To the reader: each result here is what a machine-learned model estimates the named functional would give, not a calculation or measurement. Some random noise has been added.

[estimated r2SCAN+rVV10] The impurity-modified work of separation for V2O5(001) (shcherbinaite structure) covered first with Si at an areal density of 13.5 nm^-2 and then with Cu(111) (remark: this method failed a lab check: a work of adhesion's change between two substrates) is 1.3 J/m².
Going by estimated r2SCAN+rVV10, the relaxed work of adhesion for TaN-ended Ta2N(-12-11) (ε-Fe2N structure) covered first with 5.9e14 O atoms per square centimetre and then with Sb(0001) (remark: this method has passed no lab check, and failed one on pairs that react) should be about 0.8 J/m2.
Question: For the Os(0001)/CaF2(111) (fluorite structure) boundary decorated with 5.6e14 Si atoms per square centimetre (remark: this method failed a lab check: a work of adhesion's change between two substrates), what is the relaxed work of separation in estimated r2SCAN+rVV10? Answer: about 0.5 J/m2.
The short answer is that the estimated r2SCAN relaxed work of separation (cost per unit area of detaching the film, with the impurity on the more favourable face) for sinoite-type Si2N2O(110) coated with Pt(001), with F at a dose of 5.0e14 cm^-2 at the boundary (remark: not checked against measurements) is about 1.0 J/m².
Modelling a layer of Os(0001) on a substrate of VB(111) (CrB structure) with S at an areal density of 4.8 nm^-2 sandwiched between them (remark: this method has passed no lab check, and failed one on pairs that react) with estimated r2SCAN+rVV10, one finds that the relaxed separation work is 2.0 J/m².
The interfacial work of separation that estimated r2SCAN assigns to the RuAl(110)/polar orthorhombic hafnia-type HfO2(210) interface with 1/4 ML of N (remark: not checked against measurements) is 1.3 J/m2.
The estimated r2SCAN functional places the work of separation (relaxed separated slabs minus the joined interface, per unit area, with the impurity on its preferred side) for the interface between Al(001) and VN(001) (rock salt structure) containing 5.3 atoms of F per square nanometre (remark: not checked against measurements) at 0.5 J/m².
For a film of Sc(0001) on VB(101) (CrB structure) with 3.0e14 F atoms per square centimetre at the interface (remark: not checked against measurements), the interfacial work of separation at the estimated r2SCAN level of theory is 3.2 J/m2.
The predicted relaxed work of separation (cost per unit area of detaching the film, with the impurity on the more favourable face) for In(101) on MnP-type NiSi(011) with Mn at 7.1 atoms per nm² trapped beneath the film (remark: this method has passed no lab check, and failed one on pairs that react), using estimated r2SCAN+rVV10, is 2.6 J/m².
With estimated r2SCAN, the relaxed work of separation (impurity left on the energetically preferred surface) for the Sb(0001)/S-ended 211 MAX-type Ti2SC(0001) stack with a sheet density of 3.8e14 C atoms per cm² between the layers (remark: not checked against measurements) is about 0.2 J/m².
Q: What is the estimated r2SCAN work of separation (relaxed separated slabs minus the joined interface, per unit area, with the impurity on its preferred side) for a film of Ir(111) on YF3(111) (β-YF3 structure) with 5.0 atoms of B per square nanometre at the interface (remark: not checked against measurements)? A: 0.49 J/m².
Estimated impurity-modified work of separation for K(110) on Hf-ended HfB2(0001) (aluminium diboride structure) with Si at an areal density of 13.6 nm^-2 trapped beneath the film (remark: this method has passed no lab check, and failed one on pairs that react) (estimated r2SCAN+rVV10): about 1.1 J/m².
The impurity-modified work of separation for Pb(001) on C40-type TaSi2(11-21) with F impurities at 8.7e14 cm⁻² trapped beneath the film (remark: this method has passed no lab check, and failed one on pairs that react), according to estimated r2SCAN+rVV10, is about 0.77 J/m².
Estimated r2SCAN+rVV10 | W(110)/rock salt-type TaN(110) with P at a coverage of 1/4 ML between film and substrate (remark: this method has passed no lab check, and failed one on pairs that react) | separation energy per unit area (after relaxation, impurity kept on the side that minimizes the energy) | 3.03 J/m²
If you need the work of adhesion (energy per area to part the interface into relaxed surfaces, leaving the impurity where the energy is lower) for ZnAl2O4(001) (spinel structure) covered first with S at 9.2 atoms per nm² and then with Sn(100) (remark: this method failed a lab check: a work of adhesion's change between two substrates), estimated r2SCAN+rVV10 gives about 0.6 J/m².
When the Ce(111)/C54-type TiSi2(111) boundary decorated with 3.7 atoms/nm² of Mg (remark: not checked against measurements) is treated with estimated r2SCAN, the separation energy per unit area (after relaxation, impurity kept on the side that minimizes the energy) is about 2.36 J/m².
When the Cd(0001)/HfC(001) (rock salt structure) boundary decorated with C at 13.1 atoms per nm² (remark: this method has passed no lab check, and failed one on pairs that react) is treated with estimated r2SCAN+rVV10, the work of separation (relaxed, with the impurity staying on whichever surface gives the lower energy) is 1.3 J/m².
Within the estimated r2SCAN+rVV10 approximation, the film-substrate work of separation (including relaxation, with the impurity remaining on the surface where it is more stable) for an interface holding 2.9 O atoms per square nanometre between Rh(001) and quartz-type SiO2(0001) (remark: this method failed a lab check: a work of adhesion's change between two substrates) takes the value 0.2 J/m2.
